Predictions of a model fitted to DFT:

- Ca8Al2Sn (space group Immm): ML-r²SCAN plasma energy ħω_p 1.86 eV
- Nb5Pd9Ge7 (space group Amm2): ML-r²SCAN plasma energy ħω_p 1.94 eV
- Sr3Ni7N4 (space group Immm): ML-PBEsol, from the Fermi surface average plasma frequency 2.05 eV
- TmTa5B12 (space group Immm): ML-r²SCAN plasma energy ħω_p 5.53 eV
- PtAlTeV6 (space group P42nm): ML-r²SCAN plasma energy ħω_p 1.86 eV
- Cu9Sn2Bi (space group P4/mmm): ML-r²SCAN plasma energy ħω_p 6.78 eV
- Zr4MnCr3Au4N4 (space group R-3m): ML-r²SCAN plasma energy ħω_p 2.44 eV
- Sn5GeAuSe12 (space group P-3m1): ML-r²SCAN plasma energy ħω_p 2.02 eV
- MnCo2Si2 (space group Fddd): ML-r²SCAN plasma energy ħω_p 2.16 eV
- La32IrRh7 (space group P42/mmc): ML-r2SCAN+rVV10 plasma energy ħω_p 1.84 eV
- SrPd10Al2 (space group Fmmm): ML-r²SCAN plasma energy ħω_p 3.72 eV
- La12PoPdS4 (space group Imm2): ML-r2SCAN+rVV10 plasma energy ħω_p 1.68 eV
- Sr2BaPt7B2 (space group R-3m): ML-r²SCAN plasma energy ħω_p 2.94 eV
- Hf3Co2Ge4 (space group C2/m): ML-r²SCAN plasma energy ħω_p 2.26 eV
- IrCuAu2 (space group Cmme): ML-r²SCAN plasma energy ħω_p 5.31 eV
- LaPtAgAl2 (space group P4/nmm): ML-r²SCAN plasma energy ħω_p 4.40 eV
- La4Pd3 (space group I4/mmm): ML-r²SCAN plasma energy ħω_p 3.53 eV
- NaCu10Zn2 (space group Fmmm): ML-r²SCAN plasma energy ħω_p 6.32 eV
- Ba2AcY2Cu4O11 (space group P2): ML-r²SCAN plasma energy ħω_p 1.99 eV
- Ir2Pd6RuAu24 (space group Pmmm): ML-r²SCAN plasma energy ħω_p 4.44 eV
- CrTa2Se6 (space group C2/m): ML-r²SCAN r2SCAN plasma frequency 2.22 eV
- CsPd2H4 (space group I4/mmm): ML-r²SCAN plasma energy ħω_p 4.05 eV
- Si8Ni3Pt4Rh (space group Cmmm): ML-r²SCAN plasma energy ħω_p 4.24 eV
- CaMnPdC2 (space group F-43m): ML-r²SCAN plasma energy ħω_p 3.16 eV